Estimates, from a fitted model

# ML-estimated band gap E_g [eV]; ML-estimated volume per atom V₀ [Å³ per atom]; ML-estimated melting temperature T_m [kelvin]; ML-estimated heat conductivity [W/(cm K)]; ML-estimated bulk modulus B [GPa]
NaSnIBr$_{2}$, 2.44 33.9 559 0.00375 15.4
ZnSb$_{2}$Se$_{4}$, 1.13 26.4 850 0.0085 28.0
InGaTe3, 1.06 33.1 960 0.0093 27.8
Pr1.8Au0.2O3, 2.54 15.55 2101 0.0206 135
HoTlCu$_{2}$SnSe$_{6}$, 0.99 24.7 1066 0.0065 41.3
RbNa2AsS3.96Se0.04, 2.89 26.0 865 0.0093 21.5
CsCeCdTe$_{3}$, 1.92 39.5 1271 0.0069 16.9
Ge$_{0.03}$Si$_{0.97}$O$_{2}$, 8.39 12.90 1457 0.051 42.2